## Ca2MgC3As2 [P-3m1]
ML-DFT-r2SCAN results
formation energy: -0.6 eV/atom

## CaFe2O4-type BaGd2O4
ML-r²SCAN, quasi-harmonic to first order results
average linear CTE at room temperature (r2SCAN): 10 ppm/°C

## (100) Bi2NP surface [C2]
an ML model of the study of adsorption in HSE06+D4 (starting from r²SCAN's structures) results
HSE06-D4 Ead of H: 0.0 eV

## Al3MgPt5Y8 [I4/mcm]
ML-DFT-r2SCAN results
plasma energy ħω_p: 2.0 eV

## MoO7TiZr [P2_1/c], pair of Zr_Ti and Ti_Zr antisite defects, charge: 0
ML-DFT-r2SCAN results
formation energy of a pair of neighbouring anti-site defects: 0.2 eV

## OsSi2 [P4/mmm]
ML-DFT-r2SCAN results
B0: 214 GPa

## Hf6SiTe4 [P4/nmm]
ML-r²SCAN+D4 results
G: 33 GPa

## (110) Fe4LaSn6 surface [I-42m]
ML-RPBE results
RPBE adsorption energy of NH2: -0.3 eV